Estimates, from a fitted model

For each compound: ML-estimated volume per atom [Å³]; ML-estimated Debye temperature Θ_D [K]
O4H4NiF, 8.42 430
BaCs12In6As9, 38.2 130
Dy0.096Ho0.864S, 20.6 270
Ag1.9Cs0.1NiAlF7, 12.74 320
orthorhombic CsMnF5 (P2_12_12_1), 17.11 190
H4BaSi3BrO2, 17.14 250
MnTe2BrO5, 16.72 250
Pr6B2C3Br3, 21.2 280
Ca3InRhS6, 21.0 300
Zr5H16P2O10N2, 9.78 430
KCu3Mo2ClO9, 14.83 310
monoclinic GaB5H10C2P2O10 (Pc), 10.32 360
ordered Rb0.5Li0.5VS3, 23.1 210
Zr3Al3.9Mn0.1C6, 12.02 710
MgSb6Si4, 26.6 250
Pb2Bi2Se5, 28.6 170
orthorhombic K2MgAlF7 (Imma), 13.24 470
NiB4, 7.44 890
As2NdRbS7, 25.8 210
PrRu2Si, 17.88 290
LiCa9FeP7Se28, 25.7 220
PtI3, 33.6 120
ZnSbO2Br, 19.16 220
SbSe, 27.4 190
SnMo3N, 14.08 320
ordered Ba1.5Ca0.5MgSi2O7, 14.22 450
tetragonal EuH3CS0.97Se0.03O7 (P4_1), 10.65 360
AsSr2LuZn2O8, 14.11 380
Sr2LaTaO6, 14.90 380
KEr2Se5Au3, 24.9 160
Li2BiSbSe5, 24.6 190
Hf2N, 15.35 350